MoHfC2 (1 1 1) (P4/mmm, tetragonal) by ML-DFT-r2SCAN -> surface energy per unit area 1.76 J m-2
Mn2Rb15H19Se3 (R32, rhombohedral) by ML-DFT-r2SCAN -> bulk modulus B0 15.1 GPa
amorphous Hf67Si14Y11La8 oxide by ML-r2SCAN with HSE06's shift (remark: a learned potential made the glass; this method failed a lab check) -> predicted optical band gap (Tauc) 5.66 eV
melt-quenched amorphous Ag–Ga (79 at.% Ag and 21 at.% Ga) by ML-r2SCAN with HSE06's shift (remark: a learned potential made the glass; this method failed a lab check) -> predicted optical band gap (Tauc) 2.00 eV
glassy SiZrON (36.3 at.% Si, 4.5 at.% Zr, 14.8 at.% O and 44.4 at.% N) by ML-DFT-r2SCAN (remark: a learned potential made the glass) -> zero-frequency dielectric constant 9.2
Pnma SrH2(100) on I4/m Hf5Te4(110) by ML-r2SCAN+rVV10 (remark: this method failed a lab check) -> interface separation energy 0.88 J m-2
glassy B–C (27 at.% B and 73 at.% C, ρ = 2.284 g/cm³) by ML-r2SCAN+rVV10 (remark: a learned potential made the glass) -> elastic modulus 283 GPa
CuAu(101) on WO2(111) (tugarinovite structure) by ML-r2SCAN+rVV10 (remark: this method failed a lab check) -> work of interfacial separation per unit area 1.44 J m-2
Nd3YO6 (R-3), temperature: 300 by ML-DFT-r2SCAN -> r2SCAN-BTE orientationally averaged lattice thermal conductivity at 300 K in the isotopically pure limit 9.9 W/mK
La7AlAs8 (F-43m), Al migration by the interstitial mechanism, charge: 3, path: the easiest by ML-r2SCAN on a learned potential's paths -> migration barrier 1.06 eV
Co2AlSi2 (0001)/TiSe (10-10) interface by ML-r2SCAN+rVV10 (remark: this method failed a lab check) -> interface separation energy 1.44 J m-2
Gd2BiO2 (103)/BaF2 (110) interface by ML-r2SCAN+rVV10 (remark: this method failed a lab check) -> interface separation energy 0.76 J m-2
Nb(110) on In2O3(11−20) (corundum structure) by ML-r2SCAN+rVV10 with HSE06 band edges -> n-type Schottky barrier height -0.74 eV
amorphous B0.6Nb0.4O1.9 on GaN by ML-r2SCAN with hybrid band edges (remark: a learned potential made the glass; this method failed a lab check) -> electron barrier height 1.36 eV
SeMoB14 (Imma, orthorhombic) by ML-DFT-r2SCAN -> shear modulus G 185 GPa
CdCaSe2 (2 3 0) (Pmn21, orthorhombic) by ML-r2SCAN+rVV10 -> ionisation energy 5.61 eV
CdSe–Cd0.8125Mg0.1875S heterointerface, pseudomorphic on GaSb(001) by ML-HSE06+SOC (remark: this method failed a lab check) -> valence band offset of the first layer with respect to the second layer 0.47 eV
RuSi (100)/Na2S (110) interface by ML-r2SCAN+rVV10 with HSE06 band edges -> valence band offset of the film with respect to the substrate 2.11 eV
TaMoN/AlGaN2 (10-10) stack by ML-r2SCAN with HSE06 band edges (remark: this method failed a lab check) -> n-type Schottky barrier height 1.55 eV
glassy zirconium titanium lanthanum hafnium oxide (Ti/(Zr+Ti+La+Hf) = 0.13, La/(Zr+Ti+La+Hf) = 0.11, Hf/(Zr+Ti+La+Hf) = 0.07) by ML-r2SCAN+rVV10 (remark: a learned potential made the glass) -> density 5.72 g cm⁻³
NaSbS2 (R-3), (21-31) surface by ML-r2SCAN+D4 -> ionisation energy 5.00 eV
Zr4CoSb (P4/mcc), (001) surface by ML-DFT-r2SCAN -> surface energy per unit area 1.38 J m-2
a-SiO2/a-HfO2 heterostructure with a ternary oxide interlayer of 75 cation% Li and 25 cation% Th by ML-DFT-r2SCAN (remark: a learned potential made the glass; this method failed a lab check; the HfO2 is largely crystalline) -> threshold-voltage change (ΔVTH) -0.838 V
SrGa4O7 (110)/K3AuO (100) interface, lattice match 2 by ML-r2SCAN+rVV10 with HSE06 band edges -> valence band offset of the film with respect to the substrate -3.04 eV